* tetragonal Be-Cu-Al-Ga compound BeCu₄AlGa₂ (P4/mmm): ML-DFT-r2SCAN width of hyperbolic range 0.000 eV
* orthorhombic AuRuPdAl₃Sc₃ (Pmmm): ML-DFT-r2SCAN width of hyperbolic range 0.000 eV
* orthorhombic strontium rhodium oxide Sr₃RhO (Cmcm): ML-r2SCAN+rVV10 width of hyperbolic range 0.154 eV
* tetragonal magnesium rhodium boride MgRh₄B₄ (P4₂/n): ML-DFT-r2SCAN width of hyperbolic range 0.000 eV
* orthorhombic Ca-Rh-Ni compound Ca₃RhNi₂ (Cmmm): ML-DFT-r2SCAN width of hyperbolic range 0.000 eV
* tetragonal Zn₃Ta₂₃Si₂Ge₁₅ (P4/mmm): ML-DFT-r2SCAN width of hyperbolic range 0.000 eV
* monoclinic Ni-Pt-Zn compound Ni₃Pt₄Zn₂ (C2/m): ML-DFT-r2SCAN width of hyperbolic range 0.000 eV
* tetragonal Ni₅Nb₅Se₆S₄ (P4/mmm): ML-r2SCAN+rVV10 width of hyperbolic range 0.000 eV
* rhombohedral Pr₄C₂In (R3̄m): ML-r2SCAN+rVV10 width of hyperbolic range 0.000 eV
* Li3TiSb2P2 (P4/mmm): ML-DFT-r2SCAN width of hyperbolic range 0.529 eV
* orthorhombic Ti₃Zr₃B₈P₄ (Pmmn): ML-DFT-r2SCAN width of hyperbolic range 0.000 eV
* orthorhombic La-Ag compound LaAg₂ (Imma): ML-DFT-r2SCAN width of hyperbolic range 0.000 eV
* Ge5Se4S (I4/mmm): ML-r2SCAN+rVV10 width of hyperbolic range 0.000 eV
* orthorhombic Sc-Pt-Sn compound Sc₃Pt₄Sn₄ (Immm): ML-DFT-r2SCAN width of hyperbolic range 0.000 eV
* hexagonal Co₃MnY₄Ge₃As (P6̄m2): ML-DFT-r2SCAN width of hyperbolic range 0.000 eV
* tetragonal Ba-Be-Ga-Au compound Ba₂BeGa₄Au₃ (P4̄m2): ML-DFT-r2SCAN width of hyperbolic range 0.000 eV